{"formula": "As1 B2 P1", "sg": "R3m", "xc": "ML-hybrid DFT (HSE06)", "estimated band-gap energy [eV]": 1.7}
{"formula": "Ga4 La1 Na1 S8", "sg": "Fddd", "case": "magnesium-for-sodium substitution (Mg_Na), in the growth environment that most promotes this defect", "xc": "ML-r²SCAN with HSE06 band edges", "remark": "further charges may be stable", "defect formation enthalpy with the Fermi energy at midgap [eV]": 0.6}
{"formula": "Bi2 Cr1 Pd1 Sr1", "sg": "I-4m2", "xc": "ML-DFT (r2SCAN)", "estimated band-gap energy [eV]": 0.0}
{"formula": "Al0.1875Ga0.8125As0.4375Sb0.5625/MgS0.5625Te0.4375 on InP(001)", "xc": "ML-HSE06 + SOC", "remark": "this method failed a lab check", "valence band offset of the first layer with respect to the second layer [eV]": 1.4}
{"formula": "Cs6 K4 Mo5 O20 (1 1 3) surface", "sg": "P-4m2", "xc": "ML-DFT (r2SCAN)", "IP [eV]": 4.8}
{"formula": "amorphous yttrium-tellurium (15 at.% Y and 85 at.% Te)", "xc": "ML-r²SCAN+rVV10", "remark": "a learned potential made the glass", "elastic modulus (E) [GPa]": 22}
{"formula": "Ac1 Au1 P1", "sg": "Pnnm", "xc": "ML-hybrid DFT (HSE06)", "formation energy from the elements [eV atom⁻¹]": -1.1}
{"formula": "K(110) on ZrO2-ended BaZrO3(001) (cubic perovskite structure)", "xc": "ML-r²SCAN+rVV10 with HSE06 band edges", "n-type barrier height [eV]": 0.0}
{"formula": "amorphous germanium-selenium-sulfur (26 at.% Ge, 47 at.% Se and 27 at.% S)", "xc": "ML-r²SCAN+rVV10", "remark": "a learned potential made the glass", "formation energy E_f [eV atom⁻¹]": -0.2}
{"formula": "As1 B1 O6 Ti1", "sg": "P21", "xc": "ML-r²SCAN+rVV10, without spin-orbit coupling, over all directions", "electron band mass [m_0]": 2.5}
{"formula": "Ir(111)/rock salt-structured NaF(001) interface", "xc": "ML-r²SCAN+rVV10 with HSE06 band edges", "n-type barrier height [eV]": 5.0}
{"formula": "MnFe2TiO6", "sg": "R3", "xc": "ML-DFT (r2SCAN)", "shear modulus μ [GPa]": 79}
{"formula": "NaGa3SnP4", "sg": "P3m1", "xc": "ML-DFT (r2SCAN)", "valence-band hole effective mass [m_0]": 0.6}
{"formula": "PtSi/3C-SiC(110) interface", "xc": "ML-r²SCAN with HSE06 band edges", "remark": "this method failed a lab check", "n-type barrier height [eV]": 0.6}
{"formula": "C4H4O5Np", "sg": "P-1", "xc": "ML-r²SCAN+rVV10", "formation energy from the elements [eV atom⁻¹]": -1.2}
{"formula": "Tm3Rh3Ga8", "sg": "Immm", "case": "Ga and Rh on each other's sites, charge: 0", "xc": "ML-DFT (r2SCAN)", "formation energy of a close antisite pair [eV]": 0.7}
{"formula": "Sc5B4C6", "sg": "Cmmm", "xc": "ML-r²SCAN, quasi-harmonic to first order", "r2SCAN-calculated average linear thermal expansivity at T = 300 K [×10⁻⁶ K⁻¹]": 6}
{"formula": "a-Sn24.9In7.4Al2.8O65", "xc": "ML-DFT (r2SCAN)", "remark": "a learned potential made the glass", "static dielectric constant": 15}
{"formula": "Sc3Zr2Bi3", "sg": "P63/mcm", "case": "(10-11) surface", "xc": "ML-r²SCAN+rVV10", "workfunction [eV]": 3.5}
{"formula": "Zr3In/Si(110) interface", "xc": "ML-r²SCAN with HSE06 band edges", "remark": "this method failed a lab check", "n-type barrier height [eV]": 0.3}
{"formula": "Ga1 Ni2 V1 (3 0 1) surface", "sg": "I4/mmm", "xc": "ML-DFT (r2SCAN)", "workfunction [eV]": 4.5}
{"formula": "Al1 C1 Ta3", "sg": "Pm-3m", "case": "neutral aluminum vacancy (V_Al), Al-rich", "xc": "ML-DFT (r2SCAN)", "ΔE_f [eV]": 2.4}
{"formula": "Al3 Cu3 La4 Ni1 Pd1", "sg": "Cmm2", "xc": "ML-DFT (r2SCAN)", "unscreened plasma frequency [eV]": 2.7}
{"formula": "Ca2Mg15NiAgAu", "sg": "P-43m", "xc": "ML-DFT (r2SCAN)", "estimated band-gap energy [eV]": 0.0}